Crystal & Symmetry & Case & Theory & Result \\
\hline
TmLaP$_2$S$_2$ & No. 62 & - & ML-r2SCAN+rVV10 & bulk modulus 83 GPa \\
CdSe & No. 216 & (100)-oriented surface, from the bulk band edges & ML-HSE06 hybrid DFT & ionisation energy 5.95 eV \\